At the ML-r²SCAN with hybrid band edges level, amorphous Sn0.7Ge0.3O2 on InP (remark: a learned potential made the glass; this method failed a lab check) shows an electron barrier of -0.33 eV. At the ML-r²SCAN with hybrid band edges level, an amorphous Al0.7Hf0.3ON0.43/4H-SiC gate stack (remark: a learned potential made the glass; this method failed a lab check) shows an electron barrier of 0.62 eV. At the ML-r²SCAN with hybrid band edges level, an amorphous Mg0.9Ge0.1O1.1/single-layer WSe2 gate stack (remark: a learned potential made the glass; this method failed a lab check) shows an electron barrier of 2.07 eV. At the ML-r²SCAN with hybrid band edges level, an amorphous SiO1.71N0.19/SiGe3 gate stack (remark: a learned potential made the glass; this method failed a lab check) shows an electron barrier of 3.78 eV. According to ML-r²SCAN with hybrid band edges, an amorphous Ca0.6Hf0.4O1.4/Ge gate stack (remark: a learned potential made the glass; this method failed a lab check) has an electron barrier of 2.65 eV. At the ML-r²SCAN with hybrid band edges level, an amorphous AlO0.91N0.39/InP gate stack (remark: a learned potential made the glass; this method failed a lab check) shows an electron barrier of 2.41 eV. According to ML-r²SCAN with hybrid band edges, an amorphous Hf0.9Be0.1O1.9/single-layer MoSe2 gate stack (remark: a learned potential made the glass; this method failed a lab check) has an electron barrier of 1.97 eV. According to ML-r²SCAN with hybrid band edges, an amorphous Ti0.6Hf0.4O2/GaN gate stack (remark: a learned potential made the glass; this method failed a lab check) has an electron barrier of 0.90 eV. According to ML-r²SCAN with hybrid band edges, amorphous Pr0.6Al0.4O1.5 on Ge (remark: a learned potential made the glass; this method failed a lab check; 4f levels left out) has an electron barrier of 2.85 eV. At the ML-r²SCAN with hybrid band edges level, an amorphous Sn0.8Ti0.2O2/4H-SiC gate stack (remark: a learned potential made the glass; this method failed a lab check) shows an electron barrier of -1.48 eV. At the ML-r²SCAN with hybrid band edges level, an amorphous Ti0.9Mg0.1O1.63N0.18/GaAs gate stack (remark: a learned potential made the glass; this method failed a lab check) shows an electron barrier of 0.52 eV. At the ML-r²SCAN with hybrid band edges level, an amorphous Ti0.9La0.1O1.95/GaN gate stack (remark: a learned potential made the glass; this method failed a lab check) shows an electron barrier of 0.70 eV. At the ML-r²SCAN with hybrid band edges level, an amorphous Al0.6Tm0.4O1.5/4H-SiC gate stack (remark: a learned potential made the glass; this method failed a lab check; 4f levels left out) shows an electron barrier of 0.77 eV. At the ML-r²SCAN with hybrid band edges level, an amorphous Ta0.6Y0.4O2.1/InAs gate stack (remark: a learned potential made the glass; this method failed a lab check) shows an electron barrier of 2.99 eV. At the ML-r²SCAN with hybrid band edges level, an amorphous Nd0.6Sc0.4O1.09N0.27/GaN gate stack (remark: a learned potential made the glass; this method failed a lab check; 4f levels left out) shows an electron barrier of 1.12 eV. According to ML-r²SCAN with hybrid band edges, an amorphous Ga0.8Sn0.2O1.6/single-layer WS2 gate stack (remark: a learned potential made the glass; this method failed a lab check) has an electron barrier of -0.88 eV.